Calculated results with some random noise added

With approximate HSE06, we obtain for an extra, interstitial H atom beside Mg replacing an Al atom in rhombohedral LaAlO3 in R-3c a neutral complex dissociation energy of 5.16 eV.
Calculations on an aluminum atom occupying a silicon site next to a vacancy on the oxygen site in hafnon, HfSiO4 with approximate HSE06 yield a position of the +2/+1 level above the VBM of 0.38 eV.
Calculations on an interstitial H atom as a nearest neighbour of an interstitial H atom in bulk hexagonal BN with approximate HSE06 (remark: H_i–H_i(+2) is lower with its parts further apart) yield a +2/0 charge-state transition energy above the VBM of 1.37 eV.
Calculations on a nearest-neighbor pair of In at a Hf site and F substituting for O in monoclinic HfO2 in P21/c with approximate HSE06 yield a E(+1/0) − E_VBM of 0.66 eV.
Calculations on Ru(i)^+2 in AlAs in F-43m (zinc-blende) with approximate r2SCAN (remark: At the highest saddle the closed shell isn't the lowest electronic state; If the spin changes on the way, to 2 unpaired electrons, the barrier in r2SCAN in the smaller cell could be as low as 2.23 eV; If the spin changes on the way, to 4 unpaired electrons, the barrier in r2SCAN could be as low as 2.14 eV; If the spin changes on the way, to 4 unpaired electrons, the barrier in HSE06 could be as low as 2.14 eV) yield a migration barrier (in all three dimensions) of 2.36 eV.
With approximate HSE06, we obtain for a complex of the Al-on-Mg substitution and interstitial H at nearest-neighbour separation in rock-salt MgO a binding energy (positive if they attract) (Fermi level at the valence band's top) of -0.48 eV.
Calculations on the As_Ge-Sb_Ge pair in germanium with approximate HSE06 yield a pair binding energy at total charge +2 of 0.16 eV.
Calculations on the Zr_Ni-V_Ni pair in NiSi2 (fluorite-type) with approximate r2SCAN (remark: In r2SCAN the search met a form with two or more host atoms on other elements' sites, 2.4 eV under the path's top; The r2SCAN search in 96 sites also met a path whose top is at only about 3.2 eV) yield a kinetic barrier to long-range diffusion (at least along [0 1 1]) of 3.45 eV.
Calculations on the Al_Y-V_O pair in bixbyite Y2O3 with approximate HSE06 yield a +2/+1 thermodynamic level (from VBM) of 3.26 eV.
Calculations on the 1NN complex of S at a site normally held by C with Si at a site normally held by C in 4H-SiC with approximate HSE06 yield a binding energy (attraction positive) for S_C(+2) + Si_C(0) → S_C–Si_C(+2) of -0.57 eV.
With approximate HSE06, we obtain for C on O's site next to Ga on In's site in c-In2O3 a ε(+3/+2) − E_V of 2.64 eV.
With approximate r2SCAN, we obtain for Cu_Ir bound to a nearest-neighbour Ir vacancy in Ir in Fm-3m (fcc) a migration enthalpy (in all three dimensions) of 2.13 eV.